Estimates only: a machine-learned model predicted what each named method would give, and no value below is a calculation or measurement. Some random noise has been added.

Note on Be(0001) on MgF2(101) (rutile structure) with 0.21 ML of S trapped beneath the film (remark: this method failed a lab check: a work of adhesion's change between two substrates): film-substrate work of separation (including relaxation, with the impurity remaining on the surface where it is more stable) with ML-predicted r2SCAN+rVV10 is about 0.5 J/m².
Checked the ML-predicted r2SCAN work of separation for Cr(110) in contact with rock salt-type TaN(110) across an interface containing H at an areal density of 9.8 nm^-2 (remark: not checked against measurements) and got 3.2 J/m².
If ML-predicted HSE06 is used for the defect in silicon made by adding one Al atom in an interstitial position to a vacancy with one Mg on neighbouring lattice sites (remark: all defects neutral), the resulting interstitial-to-cluster binding energy is 3.86 eV.
Modelling substitutional B on the Si site at the interface that Si(110) forms with YPt2 (relaxed from COD 2310882) (remark: an idealized interface) with ML-predicted r2SCAN, one finds that the interfacial segregation energy (energy at the preferred interface site, taking the semiconductor interior as zero) is -0.5 eV.
Result for a complex of an interstitial Au atom and a single Ba atom replacing Ge at nearest-neighbour separation in SiGe (remark: all defects neutral), ML-predicted HSE06 level, defect-pair binding energy: 2.57 eV.
In ML-predicted HSE06, the association energy (energy released on pairing, with all species neutral) associated with an extra Ag atom between lattice sites and Mn at an interstitial site side by side in θ-Al2O3 is 0.4 eV.
Our ML-predicted r2SCAN+rVV10 estimate of the relaxed separation work (lower of the values for leaving the impurity on the film or on the substrate) for a film of Sn(100) on δ-MoN-type MoN(0001) with Cl at 7.9 atoms per nm² at the interface (remark: this method has passed no lab check, and failed one on pairs that react) is 0.90 J/m².
At the ML-predicted r2SCAN level, the relaxed film-substrate work of separation for Mo-ended Mo2B(001) (CuAl2 structure) covered first with an amount of O equivalent to 2/3 ML and then with Mo(110) (remark: not checked against measurements) is 2.65 J/m².
Applied to a film of TiAl(101) on rock salt-type CaO(001) with 8.8e14 atoms/cm² of Al at the interface (remark: not checked against measurements), ML-predicted r2SCAN gives the relaxed work of separation (impurity left on the energetically preferred surface) as about 0.8 J/m2.
What does ML-predicted HSE06 give for the binding energy (energy released when two neutral defects form a neutral pair) of the Cd_In substitutional defect immediately neighbouring the Fe_i defect in In0.5Ga0.5As, with In and Ga in alternate (001) planes (the real alloy is mostly random)? 0.4 eV.
Entry for the nearest-neighbour pair of one Al atom in an interstitial position and a single Ru atom replacing Si in SiGe, ordered as zinc blende (the real alloy is random): ML-predicted HSE06 defect-pair binding energy (all species neutral, positive for attraction) = 2.59 eV.
We consider an interstitial Mo atom in the interfacial region of Er/Si(111) (remark: an idealized interface), for which the ML-predicted r2SCAN segregation energy (energy change on moving the dopant from inside the semiconductor to its most stable interface site) is about -1.6 eV.
